Machine-learning estimates for possibly hypothetical materials (not calculations).

N8H14O4 (space group P21/c) was studied in ML-r2SCAN+rVV10, where its hole mass equals 9.7 m_e.

Within ML-r2SCAN meta-GGA, Sr4CuFeO8 (space group Cmmm, orthorhombic) is found to have a plasma frequency of 1.63 eV.

a-(SiO2)0.878(Ta2O5)0.058(TiO2)0.063 was studied in ML-r2SCAN meta-GGA (remark: a learned potential made the glass), where its estimated gap with tail states equals 4.08 eV.

monolayer PdSe2 on Ta(110) was studied in ML-r2SCAN+rVV10 with HSE06 band edges (remark: this method failed a lab check), where its electron barrier equals 1.17 eV.

Within ML-r2SCAN+rVV10 with HSE06 band edges, the Fm-3m HfO2(111)/Cmce Bi2SO6(010) interface is found to have a valence offset (film less substrate) of -0.22 eV.

Within ML-HSE06 with spin–orbit coupling, a Sn0.03125Si0.96875/Ge0.40625Si0.59375 heterostructure (substrate: Si(001)) (remark: this method failed a lab check) is found to have an electron barrier from the first layer into the second of 0.15 eV.

Ga on the Cu site (GaCu) in CuGa2AsTe2 (space group I-4m2, tetragonal) was studied in ML-r2SCAN with HSE06 band edges (remark: further charges may be stable), where its transition level above valence band (+1/0) equals 0.85 eV.

La3CuMn4O12 (space group P2, monoclinic) was studied in ML-r2SCAN+U, where its plasma frequency equals 2.13 eV.

Hg2SnSiN4 (space group Amm2, orthorhombic) was studied in ML-r2SCAN+rVV10 (remark: without LO-TO splitting), where its highest zone-center phonon frequency equals 928 cm-1.

Within ML-r2SCAN+rVV10, Hg2PbCl12 (space group P42/nmc, tetragonal) is found to have a hole mass of 4.5 m_e.

an In0.3125Al0.6875As0.375Sb0.625/CdTe0.0625S0.9375 heterostructure (substrate: InP(001)) was studied in ML-HSE06 with spin–orbit coupling (remark: this method failed a lab check), where its hole barrier from the first layer into the second equals 1.51 eV.

Within ML-r2SCAN+rVV10 with HSE06 band edges, a Cr-for-Al substitution (CrAl) in Al4SnSe7 (space group Pc, monoclinic) (under the most favorable growth conditions for the defect) (remark: further charges may be stable) is found to have a formation energy with Fermi level in mid gap of 1.09 eV.